HLuOSe (No. 11), Se_Lu; ML-r2SCAN with HSE06 band edges (remark: further charges may be stable); transition level above valence band (0/-1): 1.07 eV
NbO(PO4) (P-4m2), C on P's site; ML-r2SCAN with HSE06 band edges (remark: further charges may be stable); transition level above valence band (0/-1): 1.38 eV